Estimates for ideal, clean interfaces

[ML-r²SCAN+rVV10] I4/mmm Pt2Si(100) on I4/mmm Ba3In2O6(001) (remark: this method failed a lab check: work of separation): ideal work of separation (W_sep) = 1.26 J m⁻²
[ML-r²SCAN+rVV10] Pm-3m Ti3InN(110) on Pnma SrHfO3(001) (remark: this method failed a lab check: work of separation): ideal work of separation (W_sep) = 2.56 J m⁻²
[ML-r²SCAN+rVV10] orthorhombic Fe3C(010) grown on cubic LuRh2(111): ideal work of separation (W_sep) = 4.72 J m⁻²
[ML-r²SCAN+rVV10] Fm-3m Li2O(111) on Fm-3m CdF2(111): ideal work of separation (W_sep) = 0.56 J m⁻²